Predictions of a model fitted to DFT for known or invented materials (not calculations)

MgYF7 [No. 12], (Mg_Y + Y_Mg) defect complex, charge: 0 / ML-r2SCAN+U / E_f (close antisite pair) 1.45 eV
HfGa [Pnma], Hf and Ga on each other's sites, charge: 0 / ML-DFT (r2SCAN) / E_f (close antisite pair) 3.44 eV
ScNiSrSe3 [No. 63], (Ni_Sc + Sc_Ni) defect complex, charge: 0 / ML-DFT (r2SCAN) / E_f (close antisite pair) 1.76 eV
C4H3BrN2O [No. 14], (Br_N + N_Br) defect complex, charge: 0 / ML-DFT (r2SCAN) / E_f (close antisite pair) 3.04 eV
AgAsO3 [C2/m], As and Ag on each other's sites, charge: 0 / ML-DFT (r2SCAN) / E_f (close antisite pair) 4.56 eV
NiCa3O4 [No. 221], (Ca_Ni + Ni_Ca) defect complex, charge: 0 / ML-r2SCAN+U / E_f (close antisite pair) 0.60 eV
SrBa2C6O6N6 [No. 148], (Ba_Sr + Sr_Ba) defect complex, charge: 0 / ML-DFT (r2SCAN) / E_f (close antisite pair) 0.55 eV
PdNbSe5 [No. 63], (Nb_Pd + Pd_Nb) defect complex, charge: 0 / ML-r2SCAN+rVV10 / E_f (close antisite pair) 1.91 eV
MgHgTe2 [Pmc21], Hg and Mg on each other's sites, charge: 0 / ML-r2SCAN+rVV10 / E_f (close antisite pair) 0.00 eV
Pb2NiBi5 [No. 140], (Ni_Pb + Pb_Ni) defect complex, charge: 0 / ML-DFT (r2SCAN) / E_f (close antisite pair) 1.64 eV
Ga8BiAs7 [F-43m], As and Bi on each other's sites, charge: 0 / ML-DFT (r2SCAN) / E_f (close antisite pair) -0.39 eV
Ba3Hf2O7 [I4/mmm], Ba and Hf on each other's sites, charge: 0 / ML-DFT (r2SCAN) / E_f (close antisite pair) 6.18 eV
Ag2PdO2 [Immm], Ag and Pd on each other's sites, charge: 0 / ML-DFT (r2SCAN) / E_f (close antisite pair) 1.22 eV
Ga2Rh [No. 225], (Ga_Rh + Rh_Ga) defect complex, charge: 0 / ML-DFT (r2SCAN) / E_f (close antisite pair) 1.64 eV
PtCaAs [No. 109], (As_Pt + Pt_As) defect complex, charge: 0 / ML-DFT (r2SCAN) / E_f (close antisite pair) 1.52 eV
YbIr2 [R3], Yb and Ir on each other's sites, charge: 0 / ML-DFT (r2SCAN) / E_f (close antisite pair) 2.89 eV